ML-r2SCAN+rVV10 with HSE06 band edges predicts that monolayer ZrNCl on Pb(110) (remark: this method failed a lab check) has a Schottky barrier to the conduction band of 0.13 eV.
ML-r2SCAN+rVV10 with HSE06 band edges predicts that the 1L α-In2Se3 (octahedral In down)/Bi(01-12) interface (remark: this method failed a lab check) has a Schottky barrier to the conduction band of -0.43 eV.
ML-r2SCAN+rVV10 with HSE06 band edges gives monolayer PbI2 on Hf(0001) (remark: this method failed a lab check) a Schottky barrier to the conduction band of 1.18 eV.
ML-r2SCAN+rVV10 with HSE06 band edges predicts that the 1L SnS/AuAl2(111) interface (remark: this method failed a lab check) has a Schottky barrier to the conduction band of 0.85 eV.
ML-r2SCAN+rVV10 with HSE06 band edges predicts that monolayer SnSe2 on Zr(0001) (remark: this method failed a lab check) has a Schottky barrier to the conduction band of 0.60 eV.
ML-r2SCAN+rVV10 with HSE06 band edges gives the 1L h-BN/RuO2(110) interface (remark: this method failed a lab check) a Schottky barrier to the conduction band of 3.91 eV.
ML-r2SCAN+rVV10 with HSE06 band edges gives monolayer Bi2Te3 on Ta(100) (remark: this method failed a lab check) a Schottky barrier to the conduction band of -0.54 eV.
ML-r2SCAN+rVV10 with HSE06 band edges predicts that the 1L ZrS2/RhTe2 interface (remark: this method failed a lab check) has a Schottky barrier to the conduction band of 0.31 eV.
ML-r2SCAN+rVV10 with HSE06 band edges gives monolayer TiS3 on Ga(010) (remark: this method failed a lab check) a Schottky barrier to the conduction band of 0.18 eV.
ML-r2SCAN+rVV10 with HSE06 band edges gives the 1L MoSi2N4/Sb(0001) interface (remark: this method failed a lab check) a Schottky barrier to the conduction band of 0.59 eV.
ML-r2SCAN+rVV10 with HSE06 band edges gives the 1L WSi2N4/TiSe2 interface (remark: this method failed a lab check) a Schottky barrier to the conduction band of 2.32 eV.
ML-r2SCAN+rVV10 with HSE06 band edges predicts that the 1L ZrS3/Tl(10-10) interface (remark: this method failed a lab check) has a Schottky barrier to the conduction band of 0.05 eV.
ML-r2SCAN+rVV10 with HSE06 band edges gives the 1L BiOCl/Y(10-10) interface (remark: this method failed a lab check) a Schottky barrier to the conduction band of 0.42 eV.
ML-r2SCAN+rVV10 with HSE06 band edges gives monolayer TiS3 on Zn(10-10) (remark: this method failed a lab check) a Schottky barrier to the conduction band of 0.21 eV.
ML-r2SCAN+rVV10 with HSE06 band edges gives the 1L Sb2Te3/Hf(0001) interface (remark: this method failed a lab check) a Schottky barrier to the conduction band of -0.17 eV.
ML-r2SCAN+rVV10 with HSE06 band edges gives the 1L GaS/HfSiS interface (remark: this method failed a lab check) a Schottky barrier to the conduction band of 1.19 eV.